A substitutional Sb impurity at the O site (Sb_O) in SrCO3 (Pnma, No. 62) was studied in ML-HSE06 (remark: further charges may be stable), where its transition level ε(0/−) measured from the VBM equals 3.82 eV.
Within ML-r2SCAN+rVV10 with HSE06 band edges, a substitutional Cl impurity at the S site (Cl_S) in LaPS4 (I4_1/acd, No. 142) (remark: further charges may be stable) is found to have a transition level ε(+/0) measured from the VBM of 1.93 eV.
Within ML-r²SCAN, Sr3YTiBO8 (P2_1, No. 4) is found to have an electronic dielectric constant of 3.80.
Hf on Sr's site in SrHfO3 (Pm-3m) was studied in ML-DD-RSH-CAM (remark: further charges may be stable), where its transition level ε(0/−) measured from the VBM equals 6.03 eV.
Within ML-r²SCAN, Pd3Cu2Ag (P4/mmm) is found to have a modulus of rigidity of 46.1 GPa.
Within ML-r²SCAN, Ba3Ca6Sc6Mn6Ru2 (Pmmm) is found to have a plasma frequency ωp of 1.64 eV.
A substitutional Al impurity at the Be site (Al_Be) in LiBeN (lithium beryllium nitride) (P2_1/c, No. 14) was studied in ML-r2SCAN with HSE06 band edges (remark: further charges may be stable), where its transition level ε(0/−) measured from the VBM equals 3.33 eV.
TlMgO (thallium magnesium oxide) (P-3m1, No. 164) was studied in ML-r²SCAN, where its predicted bandgap energy equals 0.00 eV.
In2TiTeO8 (Cmmm, No. 65) was studied in ML-r²SCAN, where its hole effective mass equals 1.80 mₑ.
A (10-10)-oriented surface of Ti-Mo-Mn compound TiMo6Mn (R-3m, No. 166) was studied in ML-PBEsol, where its E_surf equals 3.21 J/m².
Within ML-r2SCAN with HSE06's shift, Sc0.57Ge0.33B0.1Ox glass (remark: a learned potential made the glass; this method failed a lab check) is found to have a predicted optical band gap Eg from the Tauc plot of 5.32 eV.
Pm-3m BaNbO3(100) on P63/mmc WSe2(0001) was studied in ML-r2SCAN+rVV10 (remark: this method failed a lab check), where its W_sep equals 0.79 J/m².
Mg5Ir3 (I4/mcm) was studied in ML-r²SCAN, where its plasma frequency ωp equals 3.31 eV.
Ge–Te–S glass (12 at.% Ge, 54 at.% Te and 34 at.% S) was studied in ML-r2SCAN+rVV10 (remark: a learned potential made the glass), where its Young's modulus (Y) equals 17.7 GPa.
Within ML-r²SCAN, c-BN(110) contacted by Pt is found to have an interfacial energy σ of 3.69 J/m².
Within ML-r2SCAN with HSE06 band edges, a substitutional N impurity at the Te site (N_Te) in FeTe2 (iron telluride) (Pnnm, No. 58) (remark: further charges may be stable) is found to have a transition level ε(0/−) measured from the VBM of 0.63 eV.
PmGa3(BO3)4 (R32, No. 155) was studied in ML-r²SCAN, where its electronic dielectric constant equals 3.36.
Li(110) on top of MgTiO3(10−14) (ilmenite structure) was studied in ML-r2SCAN+rVV10 (remark: this method failed a lab check), where its W_sep equals 1.30 J/m².
Within ML-r²SCAN, a dilute Rh dopant in Mo is found to have a heat of solution ΔH_sol from the pure element of 0.60 eV.
the amorphous B0.7Al0.3O1.5/ML WS2 interface was studied in ML-r2SCAN with hybrid band edges (remark: a learned potential made the glass; this method failed a lab check), where its electron injection barrier equals 2.77 eV.
A substitutional Ba impurity at the K site (Ba_K) in K4Pr2Se2S5 (P31m, No. 157) (under the most favorable growth conditions for the defect) was studied in ML-r2SCAN with HSE06 band edges (remark: further charges may be stable), where its defect formation energy E^f for a mid-gap Fermi level equals 0.07 eV.
A (0001)-oriented surface of MgZnNi3O8 (magnesium zinc nickel oxide) (R-3m, No. 166) was studied in ML-RPBE, where its energy of oxygen adsorption with the revised Perdew–Burke–Ernzerhof (RPBE) functional equals 3.00 eV.
Within ML-r2SCAN+U, with HSE06's ε∞, Gd3AgO6 (Amm2) is found to have a static relative permittivity of 14.7.
A neutral vacant Se site (Va_Se) in BiSc3Se6 (bismuth scandium selenide) (R3, No. 146) (Se-rich conditions) was studied in ML-r2SCAN+rVV10, where its formation energy E_f equals 2.61 eV.